Estimates for ideal, clean interfaces

Task: estimate the estimated r2SCAN+rVV10 result for a film of monoclinic TaON(100) on cubic MnO(100).
Answer: ideal work of separation (W_sep) 0.99 J m⁻²

Q: What does estimated r2SCAN+rVV10 give for a film of hexagonal Sc5Si3(10-10) on hexagonal Li3As(10-10) (remark: this method failed a lab check: work of separation)?
A: The ideal work of separation (W_sep) is 1.4 J m⁻².

Q: What does estimated r2SCAN+rVV10 give for Pnma LaAsTe(001) on I4/mmm Ba4As2O(001)?
A: The ideal work of separation (W_sep) is 0.8 J m⁻².

Task: estimate the estimated r2SCAN+rVV10 result for a film of cubic YMg(100) on monoclinic Cu2SiS3(010) (remark: this method failed a lab check: work of separation).
Answer: ideal work of separation (W_sep) 2.88 J m⁻²

Q: What does estimated r2SCAN+rVV10 give for a film of ε-Ni3N(0001) on orthorhombic CoB(001)?
A: The ideal work of separation (W_sep) is 4.62 J m⁻².

Task: estimate the estimated r2SCAN+rVV10 result for a film of 3C-Ag(111) on monoclinic TaAs2(20-1).
Answer: ideal work of separation (W_sep) 1.78 J m⁻²

Q: What does estimated r2SCAN+rVV10 give for Fm-3m TaN(100) on P63/mmc Ti(0001)?
A: The ideal work of separation (W_sep) is 4 J m⁻².

Q: What does estimated r2SCAN+rVV10 give for P63/mmc V2AlC(10-10) on Pm-3m MgPd(110)?
A: The ideal work of separation (W_sep) is 1.78 J m⁻².